Estimated by a model fitted to DFT

{"compound": "P213 CoSi(111) on 4H SiC(0001)B", "method": "ML-predicted r2SCAN+rVV10", "remark": "this method failed a lab check: work of separation", "W_sep [J m-2]": 3.97}
{"compound": "Rh2S3 (010) on an InGaSb2 (100) [zincblende (110)] substrate", "method": "ML-predicted r2SCAN+rVV10", "W_sep [J m-2]": 1.38}
{"compound": "CoPt (100) on a Cu3Sn (100) substrate", "method": "ML-predicted r2SCAN+rVV10", "W_sep [J m-2]": 3.22}
{"compound": "Pm-3m TiIr3(100) on P63/mmc PtSn(10-11)", "method": "ML-predicted r2SCAN+rVV10", "W_sep [J m-2]": 3.67}
{"compound": "MgAg (100) on a TiSi (001) substrate", "method": "ML-predicted r2SCAN+rVV10", "W_sep [J m-2]": 2.12}
{"compound": "Co2Si (100) on a Nb3Te4 (10-10) substrate", "method": "ML-predicted r2SCAN+rVV10", "W_sep [J m-2]": 2.43}
{"compound": "Pt2Ge (10-11) on a Ga (100) substrate", "method": "ML-predicted r2SCAN+rVV10", "W_sep [J m-2]": 2.73}
{"compound": "V3Si (100) on a SrHBr (001) substrate", "method": "ML-predicted r2SCAN+rVV10", "remark": "this method failed a lab check: work of separation", "W_sep [J m-2]": 0.51}